Predictions of a model fitted to DFT for materials that may not exist (not simulated directly):

ML-r2SCAN gives MgF2 (Pa-3) a predicted derivative of the smallest direct gap with respect to ln V of -7.54 eV.

ML-r2SCAN gives a (011̄2)-oriented surface of VMgO₂ (R3̄, #148) a predicted Eg,surf of 0.93 eV.

ML-r2SCAN+U predicts that a (010)-oriented surface of CoCuO₂ (P1̄, #2) (from the bulk band edges) has an electron affinity of 4.08 eV.

ML-r2SCAN predicts that SrP₁₀ (Cmc2₁, #36) (absolute temperature 300 K) has a median heat-carrier MFP of 6.5 nm.